Rough figures, taken from calculations and perturbed at random

At the approximate HSE06 hybrid DFT level, an oxygen divacancy (V_{O}–V_{O}) in α-Al2O3 shows a transition level ε(2−/1−) measured from the VBM of 7.26 eV.
At the approximate HSE06 hybrid DFT level, the copper interstitial (Cu_{i}) in monoclinic HfO2 (space group P21/c, monoclinic) shows a transition level ε(1+/2+) measured from the VBM of 2.25 eV.